triclinic La30H30Dy2N2O16 (#2) by ML-r²SCAN+rVV10 => Young's modulus 102 GPa
triclinic SrY2ReMoO8 (#1) by ML-DFT (r2SCAN) => Young's modulus 185 GPa
cubic PdBa (#198) by ML-DFT (PBEsol) => Young's modulus 38 GPa
orthorhombic LaMn12B6 (#36) by ML-DFT (r2SCAN) => Young's modulus 232 GPa